Machine-learning estimates for materials that may not exist (not first-principles results):

ML-HSE06+SOC gives the Si–GaAs1−xPx (x = 0.5) heterointerface, (110) orientation, at the in-plane lattice constant of Al0.625Ga0.375As (remark: this method failed a lab check) a hole barrier from Si into GaAs0.5P0.5 of 0.08 eV.

ML-HSE06+SOC predicts that In0.125Al0.875N/Al0.6875Ga0.3125N on Al0.75Ga0.25N(0001) (remark: this method failed a lab check) has a hole barrier from In0.125Al0.875N into Al0.6875Ga0.3125N of 0.08 eV.

ML-HSE06+SOC gives In0.8125Ga0.1875As/Al0.875Ga0.125Sb on InAs(001) (remark: this method failed a lab check) a hole barrier from In0.8125Ga0.1875As into Al0.875Ga0.125Sb of -0.23 eV.

ML-HSE06+SOC gives the InxAl1−xAs (x = 0.75)–InP heterointerface, (001) orientation, at the in-plane lattice constant of GaP (remark: this method failed a lab check) a hole barrier from In0.75Al0.25As into InP of 0.46 eV.

ML-HSE06+SOC gives the In0.25Al0.375Ga0.375N–CdxZn1−xO (x = 0.0625) heterointerface, (0001) orientation, at the in-plane lattice constant of GaN (remark: this method failed a lab check) a hole barrier from In0.25Al0.375Ga0.375N into Cd0.0625Zn0.9375O of -0.13 eV.

ML-HSE06+SOC predicts that In0.375Al0.625As0.375Sb0.625/AlAs0.25Sb0.75 on InAs0.6875P0.3125(001) (remark: this method failed a lab check) has a hole barrier from In0.375Al0.625As0.375Sb0.625 into AlAs0.25Sb0.75 of 0.17 eV.

ML-HSE06+SOC gives InAs0.75Sb0.25/In0.25Al0.75As0.25Sb0.75 on InP(001) (remark: this method failed a lab check) a hole barrier from InAs0.75Sb0.25 into In0.25Al0.75As0.25Sb0.75 of 0.04 eV.

ML-HSE06+SOC gives the AlAs–ZnS1−xSex (x = 0.9375) heterointerface, (001) orientation, at the in-plane lattice constant of GaAs (remark: this method failed a lab check) a hole barrier from AlAs into ZnS0.0625Se0.9375 of 0.47 eV.

ML-HSE06+SOC predicts that the InxGa1−xAs (x = 0.125)–In0.1875Al0.75Ga0.0625P heterointerface, (001) orientation, at the in-plane lattice constant of InP (remark: this method failed a lab check) has a hole barrier from In0.125Ga0.875As into In0.1875Al0.75Ga0.0625P of 0.66 eV.

ML-HSE06+SOC predicts that Zn0.4375Mg0.5625Se/Zn0.25Cd0.125Mg0.625Se on ZnSe(001) (remark: this method failed a lab check) has a hole barrier from Zn0.4375Mg0.5625Se into Zn0.25Cd0.125Mg0.625Se of -0.01 eV.

ML-HSE06+SOC predicts that In0.4375Ga0.5625As/In0.875Ga0.125As0.625P0.375 on GaAs0.125P0.875(001) (remark: this method failed a lab check) has a hole barrier from In0.4375Ga0.5625As into In0.875Ga0.125As0.625P0.375 of 0.08 eV.

ML-HSE06+SOC gives the InxGa1−xAs (x = 0.5)–CdS1−xTex (x = 0.0625) heterointerface, (001) orientation, at the in-plane lattice constant of InP (remark: this method failed a lab check) a hole barrier from In0.5Ga0.5As into CdS0.9375Te0.0625 of 1.05 eV.

ML-HSE06+SOC gives the In0.1875Ga0.8125As0.75Sb0.25–ZnxMg1−xSe (x = 0.375) heterointerface, (110) orientation, at the in-plane lattice constant of GaAs (remark: this method failed a lab check) a hole barrier from In0.1875Ga0.8125As0.75Sb0.25 into Zn0.375Mg0.625Se of 1.92 eV.

ML-HSE06+SOC predicts that Si0.09375Ge0.90625/Si on GaAs(110) (remark: this method failed a lab check) has a hole barrier from Si0.09375Ge0.90625 into Si of 0.54 eV.

ML-HSE06+SOC gives the InxGa1−xAs (x = 0.25)–AlAs1−xPx (x = 0.25) heterointerface, (001) orientation, at the in-plane lattice constant of AlP (remark: this method failed a lab check) a hole barrier from In0.25Ga0.75As into AlAs0.75P0.25 of 0.87 eV.

ML-HSE06+SOC gives Al0.9375Ga0.0625As/Al0.6875Ga0.3125As0.25P0.75 on In0.125Ga0.875As(001) (remark: this method failed a lab check) a hole barrier from Al0.9375Ga0.0625As into Al0.6875Ga0.3125As0.25P0.75 of 0.04 eV.

ML-HSE06+SOC gives the ZnxCd1−xSe (x = 0.25)–HgxMg1−xSe (x = 0.125) heterointerface, (001) orientation, at the in-plane lattice constant of InP (remark: this method failed a lab check) a hole barrier from Zn0.25Cd0.75Se into Hg0.125Mg0.875Se of 0.57 eV.

ML-HSE06+SOC gives In0.3125Al0.6875As0.5P0.5/ZnSe on Al0.6875Ga0.3125P(001) (remark: this method failed a lab check) a hole barrier from In0.3125Al0.6875As0.5P0.5 into ZnSe of 0.45 eV.

ML-HSE06+SOC predicts that the InP–In0.8125Al0.1875As0.9375P0.0625 heterointerface, (001) orientation, at the in-plane lattice constant of GaAs (remark: this method failed a lab check) has a hole barrier from InP into In0.8125Al0.1875As0.9375P0.0625 of -0.44 eV.

ML-HSE06+SOC predicts that Si0.21875Ge0.71875Sn0.0625/Si0.9375Sn0.0625 on Ge(001) (remark: this method failed a lab check) has a hole barrier from Si0.21875Ge0.71875Sn0.0625 into Si0.9375Sn0.0625 of 0.37 eV.

ML-HSE06+SOC predicts that In0.0625Ga0.9375As0.0625Sb0.9375/In0.4375Al0.5625Sb on GaSb(001) (remark: this method failed a lab check) has a hole barrier from In0.0625Ga0.9375As0.0625Sb0.9375 into In0.4375Al0.5625Sb of 0.11 eV.

ML-HSE06+SOC predicts that the GaSb–InxAl1−xAs (x = 0.6875) heterointerface, (001) orientation, at the in-plane lattice constant of InP (remark: this method failed a lab check) has a hole barrier from GaSb into In0.6875Al0.3125As of 0.98 eV.

ML-HSE06+SOC gives the InP–InAs1−xPx (x = 0.5625) heterointerface, (001) orientation, at the in-plane lattice constant of In0.25Al0.75Sb (remark: this method failed a lab check) a hole barrier from InP into InAs0.4375P0.5625 of -0.10 eV.

ML-HSE06+SOC gives InAs0.1875P0.8125/In0.3125Ga0.6875Sb on InAs0.1875P0.8125(001) (remark: this method failed a lab check) a hole barrier from InAs0.1875P0.8125 into In0.3125Ga0.6875Sb of -1.24 eV.

ML-HSE06+SOC gives InP/GaAs0.1875Sb0.8125 on GaAs(001) (remark: this method failed a lab check) a hole barrier from InP into GaAs0.1875Sb0.8125 of -1.23 eV.

ML-HSE06+SOC gives the In0.25Ga0.75As0.6875Sb0.3125–ZnS1−xTex (x = 0.8125) heterointerface, (001) orientation, at the in-plane lattice constant of InP (remark: this method failed a lab check) a hole barrier from In0.25Ga0.75As0.6875Sb0.3125 into ZnS0.1875Te0.8125 of 0.45 eV.

ML-HSE06+SOC predicts that the ZnS1−xSex (x = 0.6875)–InxGa1−xP (x = 0.25) heterointerface, (001) orientation, at the in-plane lattice constant of GaAs (remark: this method failed a lab check) has a hole barrier from ZnS0.3125Se0.6875 into In0.25Ga0.75P of -0.59 eV.

ML-HSE06+SOC predicts that the AlxGa1−xAs (x = 0.5)–Zn0.8125Cd0.125Mg0.0625Se heterointerface, (001) orientation, at the in-plane lattice constant of Zn0.75Cd0.25Se (remark: this method failed a lab check) has a hole barrier from Al0.5Ga0.5As into Zn0.8125Cd0.125Mg0.0625Se of 0.76 eV.

ML-HSE06+SOC predicts that the InxGa1−xP (x = 0.3125)–AlxGa1−xAs (x = 0.9375) heterointerface, (001) orientation, at the in-plane lattice constant of GaAs (remark: this method failed a lab check) has a hole barrier from In0.3125Ga0.6875P into Al0.9375Ga0.0625As of 0.12 eV.

ML-HSE06+SOC predicts that the InAs1−xSbx (x = 0.0625)–InxAl1−xAs (x = 0.0625) heterointerface, (001) orientation, at the in-plane lattice constant of Al0.4375Ga0.5625Sb (remark: this method failed a lab check) has a hole barrier from InAs0.9375Sb0.0625 into In0.0625Al0.9375As of 0.19 eV.

ML-HSE06+SOC predicts that the AlxGa1−xN (x = 0.75)–In0.375Al0.5625Ga0.0625N heterointerface, (0001) orientation, at the in-plane lattice constant of GaN (remark: this method failed a lab check) has a hole barrier from Al0.75Ga0.25N into In0.375Al0.5625Ga0.0625N of -0.53 eV.

ML-HSE06+SOC gives In0.5625Ga0.4375P/GaAs0.75P0.25 on InP(001) (remark: this method failed a lab check) a hole barrier from In0.5625Ga0.4375P into GaAs0.75P0.25 of -0.40 eV.